Output of a DFT surrogate for materials that may not exist:

compound & space group & system & theory & E$_{vac}$ − E$_{F}$ [eV] \\
\hline
Ra2Ni3PdO12 & I4/mmm & (110) surface & ML-DFT (r2SCAN) & 5.15 \\
(001)-oriented Sr$_{2}$AlO$_{4}$ surface & I4/mmm, No. 139 & - & ML-DFT (r2SCAN) & 4.13 \\